Surrogate-model predictions

R-3m RbTbSe2(11-20) on P63mc CdBr2(0001) [4H polytype] was studied in surrogate r²SCAN+rVV10, where its work of interfacial separation equals 0.29 J/m2. Within surrogate r²SCAN+rVV10, orthorhombic LaYO3(001) on a cubic TiPtGe(110) substrate is found to have a work of interfacial separation of 2.56 J/m2. P63/mmc Re(10-11) on Pm-3m FeNi3(111) was studied in surrogate r²SCAN+rVV10, where its work of interfacial separation equals 5.1 J/m2. Within surrogate r²SCAN+rVV10, hexagonal C(0001) on a cubic FeSi(110) substrate (remark: this method failed a lab check: work of separation) is found to have a work of interfacial separation of 0.3 J/m2.